Predictions of a model fitted to DFT for materials that may not exist.

compound; method; estimated second layer's gap [eV]
AlAsP (37.5% P)/In0.5Ga0.5As0.875Sb0.125 heterojunction on a (001) In0.625Ga0.375P substrate; ML-HSE06+SOC; 0.53
InGaAs (25% In)/ZnCdSe (18.75% Zn) heterojunction on a (001) InP substrate; ML-HSE06+SOC; 1.4